Machine-learning estimates, not calculations

compound & functional & remark & work of separation W_sep [J m-2] \\
\hline
Pm-3m TmAu(110) on Pm-3m CsBr(110) & surrogate r2SCAN+rVV10 & this method failed a lab check: work of separation & 0.6 \\
P-3m1 Ta2C(0001) on Pnma Cr3C(011) & surrogate r2SCAN+rVV10 & - & 5.37 \\